Predictions of a model fitted to DFT for materials that may not exist (not calculations):

We ran ML-r2SCAN with HSE06 band edges on La$_{\mathrm{In}}$ in In$_2$La$_2$SrO$_7$ [P4$_2$/mnm] (defect formation energy minimized over growth conditions) (remark: further charges may be stable) and found that its formation energy with Fermi level in mid gap is 1.1 eV.
We ran ML-r2SCAN with HSE06 band edges on As$_{\mathrm{Pd}}$ in Pd$_3$As$_2$S$_6$ [R3] (defect formation energy minimized over growth conditions) (remark: further charges may be stable) and found that its formation energy with Fermi level in mid gap is 1.0 eV.
We ran ML-r2SCAN with HSE06 band edges on Cl$_{\mathrm{S}}$ in kesterite-type SnZnCu$_2$S$_4$ (defect formation energy minimized over growth conditions) (remark: further charges may be stable) and found that its formation energy with Fermi level in mid gap is 0.9 eV.
When a H_i center in BeCdSn2P4 [I-4] is calculated with an ML model of the study of a defect (r2SCAN, against HSE06's band edges) (remark: further charges may be stable), the defect's formation energy in mid-gap, under the growth that favours it is 1.5 eV.
When As on Al's site in Ba3Al2As4 [C2/c] (in the growth that favours it most) is calculated with ML-r2SCAN+rVV10 with HSE06 band edges (remark: further charges may be stable), the formation energy with Fermi level in mid gap is 1.0 eV.
When As$_{\mathrm{Ge}}$ in GeSe$_2$ [Fdd2] (defect formation energy minimized over growth conditions) is calculated with ML-r2SCAN+rVV10 with HSE06 band edges (remark: further charges may be stable), the formation energy with Fermi level in mid gap is 0.9 eV.
We ran an ML model of the study of a defect (r2SCAN, against HSE06's band edges) on C$_{\mathrm{i}}$ in AlGaBeO$_4$ [Imma] (remark: further charges may be stable) and found that its defect's formation energy in mid-gap, under the growth that favours it is 6.4 eV.
We ran an ML model of the study of a defect (r2SCAN+rVV10, against HSE06's band edges) on H$_{\mathrm{i}}$ in AlLi$_2$K$_3$Ge$_2$S$_8$ [P1] (remark: further charges may be stable) and found that its defect's formation energy in mid-gap, under the growth that favours it is 1.4 eV.